Crystal	Functional	Remark	n-type SBH [eV]
HfZn2/germanium(110) interface	ML-r2SCAN with HSE06 band edges	this method failed a lab check	0.5
ZrNi/gallium arsenide (110) interface	ML-r2SCAN with HSE06 band edges	this method failed a lab check	0.5
Y2Au/InGaAs2(110) interface	ML-r2SCAN with HSE06 band edges	this method failed a lab check	-0.2
Pt3Ga/InAlAs2(110) interface	ML-r2SCAN with HSE06 band edges	this method failed a lab check	0.6
tantalum disilicide/4H-SiC(0001) interface	ML-r2SCAN with HSE06 band edges	this method failed a lab check	1.5
lanthanum dihydride/6H-SiC(000-1) interface	ML-r2SCAN with HSE06 band edges	this method failed a lab check	1.9
ErPt3/InGaAs2(001) interface	ML-r2SCAN with HSE06 band edges	this method failed a lab check; 4f levels left out	0.0
Cu2As/silicon(111) interface, with P segregation	ML-r2SCAN with HSE06 band edges	this method failed a lab check	0.3
Pt2Ga3 on ZnO(10-10)	ML-r2SCAN with HSE06 band edges	this method failed a lab check	0.0
nickel arsenide/diamond(111) interface	ML-r2SCAN with HSE06 band edges	this method failed a lab check	4.2
TiC on β-Ga2O3(001)	ML-r2SCAN with HSE06 band edges	this method failed a lab check	-0.1
copper diselenide/6H-SiC(000-1) interface	ML-r2SCAN with HSE06 band edges	this method failed a lab check	1.7